Estimates, from a fitted model

Columns: ML-estimated Young's modulus [GPa]; ML-estimated energy of formation [eV/atom]; ML-estimated thermal conductivity κ [W/(m K)]; ML-estimated Debye θ [kelvins]; ML-estimated melting point [kelvins]
Y6Cu23 = 106 -0.20 41 290 1211
Tb2Yb2Co2Ge6O21 = 147 -2.54 3.7 430 1774
V2O = 266 -1.47 24 580 2112
ZnNb2B = 274 -0.48 30 480 1945
Ga0.83Fe2.17Mn = 170 -0.12 10 380 1476
Ti1.02Au0.63Al1.344Si0.006 = 190 -0.53 13 400 1637
Fm-3m Ti0.39Ta0.58Zr0.0276Dy0.0024C = 525 -0.88 29 670 3485
Ta4Fe4Si7 = 322 -0.52 5.8 490 1942
Y5HfN6 = 334 -1.98 24 570 2785
Cs2CoO2 = 28.6 -1.39 1.1 170 1073
Pt0.83Rh0.17 = 195 0.02 51 250 1801
Ti1.0755Al1.8957Si0.0009Ge0.0279 = 194 -0.45 28 590 1719
Hf6FeP2 = 222 -0.81 13 310 2364
FeF = 87 -1.75 7.3 380 1302
CeCo4Sb12 = 144 -0.29 2.9 300 1222
Ta0.05Nb0.95Zn2N3 = 159 -0.64 5.2 440 1694
ZrC0.188N0.752 = 400 -1.78 60 590 3361
Hf2O = 255 -1.94 23 370 2747
Zr2Al0.2Pb0.8C = 193 -0.80 20 370 2168
Nd3Pt2B2N3 = 193 -1.32 10 300 1968
La3AsO7 = 137 -3.22 2.0 390 2012
Sb0.25Xe0.75 = 8.7 0.00 1.5 81 289
Pr4CoSb2O12 = 163 -2.81 2.2 420 1979
Ta0.2Nb0.8B = 495 -0.83 69 690 3366